film of orthorhombic RuAs2(001) on rhombohedral GeTe(11-20)
functional: ML-r²SCAN+rVV10
remark: this method failed a lab check
work of separation: 1.55 J/m²